Properties predicted by machine learning for known or invented materials.

formula & space group & functional & result \\
\hline
Na6WO6 & R-3, No. 148 & ML-DFT-r2SCAN & hole eff. mass 15 m₀ \\
Cs6K10ICl15 & Cm, No. 8 & ML-r2SCAN+rVV10 & hole eff. mass 6 m₀ \\
Gd2NiO4 & Ama2 & ML-DFT-r2SCAN & hole eff. mass 1.6 m₀ \\
MgPuI6 & P-31m, No. 162 & ML-r2SCAN+U+rVV10 & hole eff. mass 1.8 m₀ \\
Fr2BiF8 & I4/mmm & ML-DFT-r2SCAN & hole eff. mass 13 m₀ \\
BaCa3Si10O6N12 & P1 & ML-DFT-r2SCAN & hole eff. mass 3.1 m₀ \\
Sc2VAg3Te6Se & P-43m, No. 215 & ML-r2SCAN+rVV10 & hole eff. mass 0.7 m₀ \\
C17H11NO & P-1 & ML-r2SCAN+rVV10 & hole eff. mass 7 m₀ \\
Li5BiO & P21/c, No. 14 & ML-DFT-r2SCAN & hole eff. mass 0.4 m₀ \\
ScIn2BO6 & R3, No. 146 & ML-DFT-r2SCAN & hole eff. mass 4 m₀ \\
Sn3Ir2Se3 & R-3 & ML-DFT-r2SCAN & hole eff. mass 0.18 m₀ \\
Fr2SiB4O9 & C2 & ML-DFT-r2SCAN & hole eff. mass 11 m₀ \\
Cs2PtB2 & P42/mnm, No. 136 & ML-r2SCAN+rVV10 & hole eff. mass 0.9 m₀ \\
GeC (germanium carbide) & F-43m, No. 216 & ML-HSE06 with spin-orbit coupling where it matters, averaged at 300 K, over all directions & HSE06 mean hole effective mass m_h* 0.6 m₀ \\
LiH9C6N2O7 & P21/m, No. 11 & ML-r2SCAN+rVV10 & hole eff. mass 6 m₀ \\
Ca4La2SbAsO12 & R-3, No. 148 & ML-DFT-r2SCAN & hole eff. mass 4 m₀ \\